ML estimates (not calculations)

PrRuGe2 (space group Cmcm) by ML-DFT (r2SCAN) -> R at λ = 633 nm 49 %
La3Sc2Al4 (space group C2/m, No. 12) by ML-DFT (r2SCAN) -> R at λ = 633 nm 57 %
Pt2RhZn3 (space group R-3m) by ML-DFT (r2SCAN) -> R at λ = 633 nm 60 %
CrNi2Te (space group P4/mmm, No. 123) by ML-DFT (r2SCAN) -> R at λ = 633 nm 55 %